Crystal & Space group & Theory & Bulk resistivity times mean free path along the axis where the product is largest [×10⁻¹⁶ Ω m²] \\
\hline
FTi$_4$Zn & P4/mmm & ML-r²SCAN & 34 \\
Zn$_2$Ge$_2$Rh$_5$ & Imm2 & ML-r²SCAN & 22 \\